Task: estimate the ML-r2SCAN+rVV10 result for YIn6H12C6NO4 in P31m, no. 157.
Answer: electron effective mass 0.4 m_e